Machine-learning estimates, not calculations

When the cubic SrF$_2$(111)/antifluorite Be$_2$C(111) interface is calculated with ML-predicted r2SCAN+rVV10, the work of separation W$_{sep}$ is 0.58 J/m^2.
When NiAl(110) on Ta$_2$O$_5$(100) (B-type pentoxide structure) is calculated with ML-predicted r2SCAN+rVV10 (remark: this method failed a lab check: a work of adhesion's change between two substrates), the work of separation W$_{sep}$ is 0.84 J/m^2.
When the cubic Ir(110)/hexagonal WC(11$\bar{2}$0) interface is calculated with ML-predicted r2SCAN+rVV10, the work of separation W$_{sep}$ is 5.83 J/m^2.
We ran ML-predicted r2SCAN+rVV10 on the cubic CoSi$_2$(110)/tetragonal Mo$_2$B(101) interface and found that its work of separation W$_{sep}$ is 4.29 J/m^2.
We ran ML-predicted r2SCAN+rVV10 on Ca(111) on LiGaO2(100) (β-NaFeO2 structure) (remark: this method failed a lab check: a work of adhesion's change between two substrates) and found that its work of separation W$_{sep}$ is 2.34 J/m^2.
We ran ML-predicted r2SCAN+rVV10 on the inverse perovskite Ti$_3$InN(100)/hexagonal V$_2$AlC(10$\bar{1}$0) interface and found that its work of separation W$_{sep}$ is 2.7 J/m^2.
We ran ML-predicted r2SCAN+rVV10 on I4/mcm TiSb2(101) on Pm-3m ZrRu(100) and found that its work of separation W$_{sep}$ is 3.51 J/m^2.
We ran ML-predicted r2SCAN+rVV10 on P42/mnm Bi2MgO6(100) on Fmmm Cs2P3(001) and found that its work of separation W$_{sep}$ is 0.85 J/m^2.
When the hexagonal Zr(10$\bar{1}$1)/cubic CdSe(110) interface is calculated with ML-predicted r2SCAN+rVV10 (remark: this method failed a lab check: work of separation), the work of separation W$_{sep}$ is 2.26 J/m^2.
When the face-centered cubic Pt(100)/hexagonal Be(10$\bar{1}$0) interface is calculated with ML-predicted r2SCAN+rVV10, the work of separation W$_{sep}$ is 5.34 J/m^2.
We ran ML-predicted r2SCAN+rVV10 on the cubic Fe(100)/monoclinic ZrTe$_3$(001) interface and found that its work of separation W$_{sep}$ is 1.9 J/m^2.
When the orthorhombic SrZnO$_2$(001)/orthorhombic BaMgF$_4$(010) interface is calculated with ML-predicted r2SCAN+rVV10, the work of separation W$_{sep}$ is 1.09 J/m^2.
When the hexagonal close-packed Lu(0001)/6H SiC(0001)A interface is calculated with ML-predicted r2SCAN+rVV10 (remark: this method failed a lab check: work of separation), the work of separation W$_{sep}$ is 4.71 J/m^2.
When P6/mmm YCu5(0001) on F-43m TiPtSn(110) is calculated with ML-predicted r2SCAN+rVV10 (remark: this method failed a lab check: work of separation), the work of separation W$_{sep}$ is 3.12 J/m^2.
We ran ML-predicted r2SCAN+rVV10 on the cubic Fe(111)/trigonal HfTe$_2$(0001) interface and found that its work of separation W$_{sep}$ is 1.81 J/m^2.
We ran ML-predicted r2SCAN+rVV10 on Fm-3m Yb(111) on I4/mcm W2B(101) and found that its work of separation W$_{sep}$ is 2.79 J/m^2.
When C2/m Nb2Se(100) on P-3m1 NiTe2(0001) is calculated with ML-predicted r2SCAN+rVV10, the work of separation W$_{sep}$ is 1.21 J/m^2.
When Ba(110) on Li$_2$CO$_3$(001) (zabuyelite structure) is calculated with ML-predicted r2SCAN+rVV10 (remark: this method failed a lab check: a work of adhesion's change between two substrates), the work of separation W$_{sep}$ is 0.57 J/m^2.
When Pnnm Bi2O2S(021) on R-3m NaInSe2(01-12) is calculated with ML-predicted r2SCAN+rVV10, the work of separation W$_{sep}$ is 0.43 J/m^2.
When the TaN(10$\bar{1}$1) [P$\bar{6}$2m]/MgCu2-type HfMo$_2$(100) interface is calculated with ML-predicted r2SCAN+rVV10, the work of separation W$_{sep}$ is 4.42 J/m^2.
When the trigonal NiTe$_2$(0001)/cubic YZn(111) interface is calculated with ML-predicted r2SCAN+rVV10, the work of separation W$_{sep}$ is 2.33 J/m^2.
We ran ML-predicted r2SCAN+rVV10 on the tetragonal TiAl$_3$(101)/monoclinic MoO$_2$(100) interface and found that its work of separation W$_{sep}$ is 2.68 J/m^2.
When the hexagonal Zr(0001)/cubic Ca(111) interface is calculated with ML-predicted r2SCAN+rVV10, the work of separation W$_{sep}$ is 1.91 J/m^2.
When the hexagonal Tb(0001)/hexagonal Mg(10$\bar{1}$1) interface is calculated with ML-predicted r2SCAN+rVV10, the work of separation W$_{sep}$ is 1.88 J/m^2.
We ran ML-predicted r2SCAN+rVV10 on the L12 VRh$_3$(100)/monoclinic HfS$_3$(001) interface (remark: this method failed a lab check: work of separation) and found that its work of separation W$_{sep}$ is 2.38 J/m^2.
When the tetragonal Fe$_2$B(001)/tetragonal HfH$_2$(112) interface is calculated with ML-predicted r2SCAN+rVV10, the work of separation W$_{sep}$ is 3.1 J/m^2.
We ran ML-predicted r2SCAN+rVV10 on Pm-3n Mo3Ga(111) on P-3m1 La2O3(0001) (remark: this method failed a lab check: work of separation) and found that its work of separation W$_{sep}$ is 2.53 J/m^2.
We ran ML-predicted r2SCAN+rVV10 on the hexagonal Mg(10$\bar{1}$0)/orthorhombic YSi(001) interface and found that its work of separation W$_{sep}$ is 1.56 J/m^2.
We ran ML-predicted r2SCAN+rVV10 on the orthorhombic Cu$_2$GeTe$_3$(010)/cubic AgBr(100) interface (remark: this method failed a lab check: work of separation) and found that its work of separation W$_{sep}$ is 0.37 J/m^2.
When Au(111) on TaB(111) (CrB structure) is calculated with ML-predicted r2SCAN+rVV10 (remark: this method has passed no lab check, and failed one on pairs that react), the work of separation W$_{sep}$ is 2.87 J/m^2.
When the tetragonal FeNi(101)/orthorhombic PdP$_2$O$_6$(210) interface is calculated with ML-predicted r2SCAN+rVV10 (remark: this method failed a lab check: work of separation), the work of separation W$_{sep}$ is 1.8 J/m^2.
We ran ML-predicted r2SCAN+rVV10 on the rutile-type RuO$_2$(101)/tetragonal La$_2$Pd$_2$O$_5$(100) interface (remark: this method failed a lab check: work of separation) and found that its work of separation W$_{sep}$ is 1.25 J/m^2.